A fitted model's guesses for materials that may not exist (not first-principles results)

Calculations on Cd3In2S6 in F-43m with ML-r2SCAN+rVV10 yield a hole mass of 1.16 m_e.

Calculations on Sc₆Te₂S in #12 with ML-r2SCAN meta-GGA yield a bulk modulus of 76 GPa.

With ML-r2SCAN on a learned potential's paths, we obtain for interstitial C (Cᵢ) diffusion in ZrNb₂C₃ in #129 (path: the easiest) a migration barrier of 0.77 eV.

Calculations on an O vacancy defect in CaZrO₃ in #55 (in the growth that favours it most) with ML-r2SCAN with HSE06 band edges (remark: further charges may be stable) yield a formation energy with Fermi level in mid gap of -1.35 eV.